A fitted model's guesses for possibly hypothetical materials

Calculations on Y6ZrAl5GaIr6 in No. 38 with ML-r2SCAN yield a spin polarisation of current of 5 %. Calculations on Zr3CoIr in No. 12 with ML-r2SCAN yield a spin polarisation of current of 2 %. Calculations on HfTa2Cu7SnHg6 in No. 217 with ML-r2SCAN yield a spin polarisation of current of 4 %. With ML-r2SCAN, we obtain for CoRh6Zn in No. 123 a spin polarisation of current of 3 %.